Estimates for ideal, clean interfaces

ML-estimated r²SCAN+rVV10 predicts that yttrium disilicide (001) (I4_1/amd)/lanthanum oxytelluride (101) (I4/mmm) (remark: this method failed a lab check: work of separation) has an ideal work of separation of 0.69 J m-2.
ML-estimated r²SCAN+rVV10 predicts that NdZn (111) (Pm-3m)/Cr3C (010) (Pnma) has an ideal work of separation of 3.78 J m-2.